ScCo2B2C [I4/mmm, No. 139] by ML-r2SCAN -> real part of the relative permittivity at 633 nm -1
Ca2Pd3Ga2 [C2/m, No. 12] by ML-r2SCAN -> real part of the relative permittivity at 633 nm -6